Machine-learning estimates, not calculations

## α-quartz SiO2 (P3221), first-neighbour pair formed by the Cu_i defect and P substituting for Si
surrogate HSE06 results
energy released by the reaction P_Si(+1) + Cu_i(+2) → P_Si–Cu_i(+3): -2.03 eV

## quartz-type GeO2, As on Ge's site next to Ga on Ge's site
ML-predicted HSE06 results
binding energy (positive if they attract) (As_Ge(+1) + Ga_Ge(0) → As_Ge–Ga_Ge(+1)): 0.35 eV